# Neural-network predictions for materials that may not exist

We ran ML-r²SCAN on trigonal InVNbMn (P-3m1) and found that its Drude plasma energy ħΩ_p is 2.30 eV.